Cs2Cu3ZrF12 in R-3m by ML-r2SCAN => energy of formation -2.78 eV/atom
Bi₃Fe₃LiNi₃Si in P-3 by ML-r2SCAN => energy of formation -0.02 eV/atom